PtGeO4 (space group I-4m2), (100) surface | ML-r2SCAN meta-GGA | IP: 7.1 eV
RbC3O3N7 (space group #29), (301) face | ML-r2SCAN meta-GGA | IP: 6.6 eV
NaCuO2 (space group #14), (011) face | ML-r2SCAN meta-GGA | IP: 4.6 eV
Sn2O4Se (space group #8), (010) face | ML-r2SCAN meta-GGA | IP: 5.8 eV
Cs4Mg3F10 (space group #64), (111) face | ML-r2SCAN meta-GGA | IP: 6.5 eV
GdAuO3 (space group Pbcm), (110) surface | ML-r2SCAN meta-GGA | IP: 5.5 eV
NiHfO3 (space group #161), (11-20) face | ML-r2SCAN meta-GGA | IP: 6.0 eV
Na4Ba3Si2N6 (space group #12), (22-1) face | ML-r2SCAN meta-GGA | IP: 1.7 eV
Ba2Fe3O9 (space group P21), (001) surface | ML-r2SCAN+U+rVV10 | IP: 5.3 eV
CsLi3S2 (space group P-3m1), (10-12) surface | ML-DFT (PBEsol) | IP: 4.1 eV
LiCaYMg3N4 (space group P21/c), (100) surface | ML-r2SCAN meta-GGA | IP: 2.9 eV
BaTm2S4 (space group Pnma), (100) surface | ML-r2SCAN meta-GGA (remark: 4f levels left out) | IP: 4.5 eV